Surrogate-model predictions

Q: What does estimated HSE06 give for the 1NN complex of one As atom in place of a host O atom with one Sc atom in place of a host Zr atom in monoclinic ZrO2?
A: The complex binding energy, As_O(+1) + Sc_Zr(-1) → As_O–Sc_Zr(0) is 0.58 eV.

Task: estimate the surrogate r2SCAN result for cadmium migration by the vacancy mechanism in SiC (space group P63mc) (4H, on C's site, paired with a vacancy of C, charge -4).
Answer: kinetic barrier to long-range diffusion 4.42 eV

Task: estimate the ML-HSE06 result for the Pd_Si-Se_Si complex in silicon.
Answer: binding energy of the complex formed via Pd_Si(0) + Se_Si(+1) → Pd_Si–Se_Si(+1) 1.34 eV

Task: estimate the surrogate HSE06 result for a nearest-neighbor pair of substitutional lanthanum on the hafnium sublattice and a F_O substitution in HfO2 (space group Pca21) (remark: shallow levels aren't counted).
Answer: +1/0 level relative to the VBM 0.56 eV

Q: What does estimated HSE06 give for La on Zn's site next to Sn on Zn's site in wurtzite ZnO (space group P63mc)?
A: The binding energy (positive if they attract) (La_Zn(+1) + Sn_Zn(+1) → La_Zn–Sn_Zn(+2)) is -0.47 eV.

Task: estimate the estimated r2SCAN result for P on the Ru site paired with a Ru vacancy in Ru (hcp).
Answer: migration barrier 1.68 eV

Q: What does ML-predicted HSE06 give for a complex of S occupying one O site and the Si monovacancy at nearest-neighbour separation in hafnon, HfSiO4?
A: The neutral complex dissociation energy is 5.68 eV.

Q: What does ML-estimated HSE06 give for Ti at a site normally held by Si paired with Ag at a site normally held by Si at nearest-neighbour distance in sinoite (Si2N2O) (remark: shallow levels aren't counted)?
A: The CBM-referenced depth of ε(-1/-2) is 3.96 eV.

Q: What does surrogate HSE06 give for Mn on Al's site next to Mo on Al's site in wurtzite AlN (remark: shallow levels aren't counted)?
A: The transition level above valence band (+3/+2) is 0.59 eV.

Q: What does ML-predicted HSE06 give for the In_Cd substitutional defect directly beside Si substituting for Cd in zinc-blende CdTe (space group F-43m)?
A: The binding energy (positive if they attract) (In_Cd(+1) + Si_Cd(0) → In_Cd–Si_Cd(+1)) is 0.23 eV.

Task: estimate the surrogate r2SCAN result for the Si_As-V_As pair in charge state 0 in zinc-blende AlAs.
Answer: migration barrier 2.55 eV

Q: What does ML-estimated HSE06 give for the As_Hf substitutional defect and one Y atom in place of a host Hf atom side by side in Hf0.5Zr0.5O2 in hafnia's polar orthorhombic form, with Hf and Zr in alternate (001) planes?
A: The binding energy (positive if they attract) (Fermi level at mid-gap) is 0.37 eV.

Q: What does ML-predicted HSE06 give for substitutional Ti on the Ce site next to the C_i defect in cubic CeO2 (remark: shallow levels aren't counted)?
A: The +5/+4 ionization level above the VBM is 0.07 eV.

Task: estimate the ML-estimated HSE06 result for the Al_Si-N_i complex in α-quartz SiO2.
Answer: binding energy when E_F lies at the conduction band's bottom -1.11 eV

Task: estimate the surrogate HSE06 result for the O interstitial next to a single Nb atom replacing Ga in wurtzite GaN.
Answer: binding energy (positive if they attract) (Fermi level at the valence band's top) 0.26 eV

Task: estimate the ML-HSE06 result for an extra Fe atom between lattice sites directly beside one Sb atom in place of a host In atom in bixbyite In2O3.
Answer: complex binding energy for total charge +2 0.04 eV